Approximate values from a learned model for known or invented materials (not first-principles results):

IrMo2Y3 (P-3m1)
functional: ML-r2SCAN meta-GGA
reflectivity at 450 nm: 48 %

Ni2Ba2NaF11 (I4/mmm)
functional: ML-r²SCAN+U
magnetic transition temperature (MFA): 85 K

KCdTiO3F (P-6c2)
functional: ML-r2SCAN meta-GGA
zero-point energy correction: 54 meV/atom

Ca5Ga6O14 (Cmc21), Ni on Ga's site
functional: ML-HSE06 hybrid DFT
remark: further charges may be stable
E_c − ε(−/0): 2.4 eV